At the ML-DFT-HSE06 level, Gd6Y4Te15 [I213] shows an estimated bandgap energy of 1.44 eV. At the ML-DFT-HSE06 level, Sr3Zr2ZnCl4F12 [P-1] shows an estimated bandgap energy of 6.12 eV. According to ML-GW (G0W0 from r2SCAN), VSe2F [#9] has an estimated bandgap energy of 0.81 eV. At the ML-DFT-HSE06 level, Mn2H10CdCl4P2 [P21/c] shows an estimated bandgap energy of 4.37 eV. At the ML-DFT-HSE06 level, RuI2Cl [Amm2] shows an estimated bandgap energy of 0.77 eV. At the ML-DFT-HSE06 level, TlC3ON3 [#15] shows an estimated bandgap energy of 3.03 eV. According to ML-DFT-HSE06, Ac4Li6Cs2Br3F17 [#47] has an estimated bandgap energy of 6.26 eV. According to ML-DFT-HSE06, Mo6Cs6Cl15O8 [#63] has an estimated bandgap energy of 1.07 eV. At the ML-DFT-HSE06 level, In2Sr2O5 [#121] shows an estimated bandgap energy of 2.43 eV. According to ML-DD-r2SCANH with spin-orbit coupling, YCe2Rb3Se6 [#12] has an estimated bandgap energy of 3.36 eV. At the ML-GW (G0W0 from r2SCAN) level, Pd3As2S6 [R3] shows an estimated bandgap energy of 1.60 eV. At the ML-GW (G0W0 from r2SCAN) level, SiTeS [#12] shows an estimated bandgap energy of 2.84 eV. According to ML-DFT-HSE06, CaBiTeO6 [P-31c] has an estimated bandgap energy of 0.00 eV. According to ML-DFT-HSE06, C4H8BAgO4 [#15] has an estimated bandgap energy of 5.02 eV. At the ML-DFT-HSE06 level, Th3As2N2 [#12] shows an estimated bandgap energy of 0.76 eV. According to ML-DFT-HSE06, Zn2Np2Cs2Te9Se [#7] has an estimated bandgap energy of 0.47 eV. According to ML-DFT-HSE06, InKS2 [#148] has an estimated bandgap energy of 3.10 eV. At the ML-DD-RSH-CAM level, Cd4MgTe5 [#119] shows an estimated bandgap energy of 2.09 eV. At the ML-DFT-HSE06 level, Bi3Ir4Ti2Sb [#115] shows an estimated bandgap energy of 0.00 eV. According to ML-HSEsol, Ga15YS8Se16 [#8] has an estimated bandgap energy of 2.45 eV. At the ML-G0W0 with spin-orbit coupling level, Cs4Li2MgHfAs4 [I-42m] shows an estimated bandgap energy of 2.24 eV. At the ML-DFT-HSE06 level, NpK3O4 [#69] shows an estimated bandgap energy of 3.20 eV. At the ML-DFT-HSE06 level, Au3RhCo2Se6 [#10] shows an estimated bandgap energy of 0.23 eV. At the ML-DFT-HSE06 level, ScSr2BO6 [#38] shows an estimated bandgap energy of 4.70 eV. According to ML-G0W0 with spin-orbit coupling, WBeSr2O6 [#14] has an estimated bandgap energy of 4.80 eV. At the ML-G0W0 with spin-orbit coupling level, NaAt [#225] shows an estimated bandgap energy of 4.24 eV. At the ML-evGW0 level, Al6MgLu4Se12O4 [#8] shows an estimated bandgap energy of 3.96 eV. According to ML-DFT-HSE06, Y2Re3BiF22 [P21/m] has an estimated bandgap energy of 3.03 eV. At the ML-DFT-HSE06 level, Ge10H13BrN2O3S [P21] shows an estimated bandgap energy of 3.19 eV. At the ML-DFT-HSE06 level, Li2AlScC2 [R3m] shows an estimated bandgap energy of 1.51 eV. According to ML-DFT-HSE06, C15H19CoO [P-1] has an estimated bandgap energy of 3.68 eV. At the ML-PBE0 level, RuSn3Zn4P16O48 [#1] shows an estimated bandgap energy of 4.28 eV.